Calculated results with some random noise added

wurtzite GaN, C on N's site next to Fe on Ga's site by approximate HSE06 (remark: C_N–Fe_Ga(+3) has rearranged away from the named sites; the host may rearrange around C_N(+3)) → binding energy of the +3 complex 2.02 eV
theta-Al2O3 in C2/m, Hf on Al's site next to a vacancy of O by approximate HSE06 → pair binding energy at total charge -1 1.3 eV